Machine-learning estimates, not calculations

With ML-predicted r2SCAN+rVV10, we obtain for Im-3m K(100) on Fm-3m LaSe(100) a work of separation of 0.29 J/m².